AGGS in I-4, No. 82 by ML-r2SCAN meta-GGA -> largest effective transverse piezoelectric coefficient of a clamped film 0.241 C/m²
BaRe4B4 in P42/n, No. 86 by ML-r2SCAN meta-GGA -> magnetization 0.019 T
Ta3Cr5P2S20 in Pm, No. 6 by ML-r2SCAN+D4 -> energy gain of the FM state over the most stable alternative spin configuration -7 meV per magnetic atom
NaScS2 (10-11) in R-3m, No. 166 by ML-r2SCAN meta-GGA -> estimated surface band gap 2.12 eV
orthorhombic TiSi (001)/tetragonal Si3Ge (112) [diamond structure (110)] contact by ML-r2SCAN+rVV10 with HSE06 band edges (remark: this method failed a lab check) -> p-type Schottky barrier 0.34 eV
(S8)3(AsI3) in R3m by ML-HSE06 hybrid DFT -> estimated SOC-corrected minimum direct gap 3.05 eV
CuN in P6/mmm, No. 191 by ML-r2SCAN meta-GGA -> reflectance (λ = 450 nm) 48.2 %
Zn4Se3S in Pmn21, No. 31 by ML-r2SCAN+rVV10 and r2SCAN -> infrared intensity IIR of the strongest IR-active phonon 320 km/mol
tetragonal AlInP2 (100) [zincblende (110)]/cubic BeS (110) stack by ML-r2SCAN+rVV10 -> interface dipole barrier 0.14 eV
Ba2PCl in R-3m, No. 166 by ML-r2SCAN+rVV10 and r2SCAN -> Eb (hole polaron) 133 meV
HfZrAu4 in P4/mmm by ML-r2SCAN meta-GGA -> plasmonic quality factor −ε1/ε2 at 633 nm 0.00
Li6AsS5At in R-3, No. 148, interstitial H (H_i), in the growth that favours it most by ML-r2SCAN with HSE06 band edges (remark: further charges may be stable) -> E_f(q = 0, EF = E_VBM) 1.70 eV